{"compound": "I-42d AgInS2(101)/Fd-3m Si(111) heterojunction, coincidence cell 2", "method": "ML-r2SCAN+rVV10 with HSE06 band edges", "barrier height for holes going from the film to the substrate [eV]": -0.7}